- cubic Pd(100) on top of orthorhombic Ag$_{2}$SiO$_{3}$(010): ML-r²SCAN+rVV10 with HSE06 band edges (remark: this method failed a lab check) electron barrier 0.80 eV
- cubic Co$_{2}$MnSi(211) on top of rhombohedral RbLaSe$_{2}$(10$\bar{1}$4): ML-r²SCAN+rVV10 with HSE06 band edges (remark: this method failed a lab check) electron barrier 0.69 eV
- P63/mmc Ti(10-11) on Fm-3m NaCl(100), fit 2: ML-r²SCAN+rVV10 with HSE06 band edges (remark: this method failed a lab check) electron barrier 1.07 eV
- Pm-3m PrCd(100) on I4mm Pb2ZrTiO6(110) [perovskite (100)]: ML-r²SCAN+rVV10 with HSE06 band edges (remark: this method failed a lab check; 4f levels left out) electron barrier 0.22 eV
- hexagonal Ti$_{2}$AlN(0001) on top of triclinic Te$_{3}$SeO$_{8}$(001): ML-r²SCAN+rVV10 with HSE06 band edges (remark: this method failed a lab check) electron barrier 1.75 eV
- cubic SrTl(110) on top of orthorhombic AgCd$_{2}$GaS$_{4}$(100), coincidence cell 2: ML-r²SCAN+rVV10 with HSE06 band edges (remark: this method failed a lab check) electron barrier 0.23 eV
- Pnma SrRuO3(010) on P-3m1 HfS2(0001): ML-r²SCAN+rVV10 with HSE06 band edges (remark: this method failed a lab check) electron barrier 0.23 eV
- tetragonal TaO$_{2}$(110) on top of tetragonal TeO$_{2}$(100): ML-r²SCAN+rVV10 with HSE06 band edges (remark: this method failed a lab check) electron barrier 1.34 eV
- tetragonal WSi$_{2}$(001) on top of orthorhombic Ba$_{2}$ZnSb$_{2}$(011): ML-r²SCAN+rVV10 with HSE06 band edges (remark: this method failed a lab check) electron barrier 0.32 eV
- tetragonal PaAs$_{2}$(101) on top of orthorhombic InS(010): ML-r²SCAN+rVV10 with HSE06 band edges (remark: this method failed a lab check) electron barrier 0.73 eV
- monoclinic Ta$_{2}$Te$_{3}$(20$\bar{1}$) on top of monoclinic Lu$_{2}$SiO$_{5}$(11$\bar{1}$): ML-r²SCAN+rVV10 with HSE06 band edges (remark: this method failed a lab check) electron barrier 4.06 eV
- cubic Ta(110) on top of orthorhombic TlAgTe(001): ML-r²SCAN+rVV10 with HSE06 band edges (remark: this method failed a lab check) electron barrier 0.32 eV
- Pnma Ni3B(010) on P212121 As2O5(100): ML-r²SCAN+rVV10 with HSE06 band edges (remark: this method failed a lab check) electron barrier 0.12 eV
- hexagonal TaSi$_{2}$(10$\bar{1}$1) on top of TiO$_{2}$(100) (P4$_{2}$/mnm): ML-r²SCAN+rVV10 with HSE06 band edges (remark: this method failed a lab check) electron barrier 0.47 eV
- C2/m CuAl(001) on P63/mmc InGaO3(11-20): ML-r²SCAN+rVV10 with HSE06 band edges (remark: this method failed a lab check) electron barrier -0.11 eV
- rhombohedral Mo$_{3}$Te$_{4}$(10$\bar{1}$1) on top of hexagonal GaN(10$\bar{1}$0): ML-r²SCAN+rVV10 with HSE06 band edges (remark: this method failed a lab check) electron barrier 1.71 eV
- cubic Pd(111) on top of tetragonal K$_{2}$MgH$_{4}$(001), coincidence cell 2: ML-r²SCAN+rVV10 with HSE06 band edges (remark: this method failed a lab check) electron barrier 1.56 eV
- Pm-3m LaMg(111) on R-3 ZnSnF6(01-12): ML-r²SCAN+rVV10 with HSE06 band edges (remark: this method failed a lab check) electron barrier 0.00 eV
- cubic HoTe(100) on top of hexagonal ZnO(11$\bar{2}$0): ML-r²SCAN+rVV10 with HSE06 band edges (remark: this method failed a lab check; 4f levels left out) electron barrier -0.15 eV
- TiSi$_{2}$(021) (Cmcm) on top of tetragonal CuInTe$_{2}$(103): ML-r²SCAN+rVV10 with HSE06 band edges (remark: this method failed a lab check) electron barrier 0.35 eV
- cubic VTc(110) on top of cubic BN(110): ML-r²SCAN+rVV10 with HSE06 band edges (remark: this method failed a lab check) electron barrier 3.12 eV
- hexagonal ThNi$_{2}$(10$\bar{1}$1) on top of rhombohedral SbI$_{3}$(01$\bar{1}$2): ML-r²SCAN+rVV10 with HSE06 band edges (remark: this method failed a lab check) electron barrier 0.73 eV
- Pm-3m Ti3AlN(100) on P43212 Y2Ge2O7(001): ML-r²SCAN+rVV10 with HSE06 band edges (remark: this method failed a lab check) electron barrier 0.99 eV
- cubic TmAu(110) on top of rhombohedral Ga$_{2}$O$_{3}$(0001): ML-r²SCAN+rVV10 with HSE06 band edges (remark: this method failed a lab check; 4f levels left out) electron barrier 0.32 eV
- hexagonal Er(0001) on top of cubic NaBr(100): ML-r²SCAN+rVV10 with HSE06 band edges (remark: this method failed a lab check; 4f levels left out) electron barrier 0.53 eV
- P63/mmc AlTi4N3(0001) on R-3m RbLaO2(0001), fit 2: ML-r²SCAN+rVV10 with HSE06 band edges (remark: this method failed a lab check) electron barrier 4.20 eV
- orthorhombic AuSn$_{4}$(001) on top of tetragonal BaO$_{2}$(001): ML-r²SCAN+rVV10 with HSE06 band edges (remark: this method failed a lab check) electron barrier 2.09 eV
- hexagonal Re(10$\bar{1}$1) on top of orthorhombic Cu$_{2}$MgSiS$_{4}$(110): ML-r²SCAN+rVV10 with HSE06 band edges (remark: this method failed a lab check) electron barrier 1.75 eV
- cubic NdTe(100) on top of orthorhombic RuGa$_{2}$(111): ML-r²SCAN+rVV10 with HSE06 band edges (remark: this method failed a lab check; 4f levels left out) electron barrier 0.83 eV
- hexagonal WN(0001) on top of tetragonal InGaAs$_{2}$(112) [zincblende (110)]: ML-r²SCAN+rVV10 with HSE06 band edges (remark: this method failed a lab check) electron barrier -0.21 eV
- cubic Cu$_{3}$Au(100) on top of rhombohedral Bi$_{2}$Se$_{3}$(0001): ML-r²SCAN+rVV10 with HSE06 band edges (remark: this method failed a lab check) electron barrier -0.78 eV
- cubic PdSb$_{2}$(100) on top of orthorhombic Sr$_{2}$Si(100): ML-r²SCAN+rVV10 with HSE06 band edges (remark: this method failed a lab check) electron barrier 0.56 eV